Estimates, from a fitted model

# ML-estimated Youngs modulus [gigapascals]; ML-estimated Vickers hardness [GPa]; ML-estimated shear modulus [GPa]; ML-estimated volume per atom [Å^3]
Ag₂O₁₁Rb₃ | 25.1 1.73 9.5 17.57
Nb₀.₈₂Co₂.₁₈ | 251 9.5 91 12.40
Mg₇Ag₂₀ | 72 1.28 26.8 17.34
Te₅S₂ | 36.7 0.93 14.0 30.1
Hf₀.₆Nb₀.₄B₂ (P6/mmm) | 554 19.4 239 9.43
V1.41Fe1.59Ge | 266 7.8 102 12.43
Zr₂MnN | 204 7.8 79 15.39
As5N6 | 105 5.2 43.6 14.98
Nb₃Mo₇C₇O₃ | 406 15.2 164 11.09
Na₀.₉₇Tl₀.₀₃LiTe | 36.7 1.10 15.4 25.4
Ti₀.₁₆₁₅Zr₀.₀₀₈₅Ta₀.₇₉V₀.₀₄C | 517 35.8 220 10.89
MoC (P-6m2) | 567 23.1 252 10.24
As₀.₀₅Mg₀.₉₅ | 52 1.20 19.9 22.7
Nb₀.₂₃V₀.₇₇C | 475 31.0 209 9.68
VEr₈ | 63 1.01 25.1 28.7
NdNi₄As₂ | 164 6.7 61 14.61
HfTaNbZrPtC5 | 327 14.2 131 11.88
B₂BiO₂ | 52 5.9 20.9 16.56
Ti₀.₆₅Ta₀.₀₉₉Nb₀.₀₁₁V₀.₂₄C | 468 32.3 197 10.20
LiGdBr₄ | 25.6 0.81 9.9 28.1
AlH₂ (Fm3̄m) | 44.9 2.85 18.3 10.61
Y2Si9Sb36Te | 55 2.55 21.4 28.3
LiFe₂ (Fd3̄m) | 99 3.39 39.4 12.95
Sb₀.₈Ti₇.₂F₀.₀₂ | 141 5.4 54 17.77